## ZnTa$_{2}$N$_{4}$ in Ima2
ML-r2SCAN results
electron effective mass: 0.64 m_e